Estimated by a model fitted to DFT

crystal  symmetry  system  theory  result
HfO₂  P2₁/c  In hopping between interstitial positions, monoclinic, q=+3  ML-r2SCAN meta-GGA  migration barrier 2.36 eV
wurtzite GaN  P6₃mc  nearest-neighbor Cᵢ–Nᵢ pair  estimated HSE06 hybrid DFT  binding energy Eb (neutral defects, energy cost of separating the pair) 2.25 eV